RbNaZr₅O₁₁ (C2/m) by ML-DFT-r2SCAN => hole effective mass along c 8 m₀
tetragonal Pd₄Se(110) on top of C15 YRh₂(111) by ML-r2SCAN+rVV10 => minimum interfacial distance 2.6 angstrom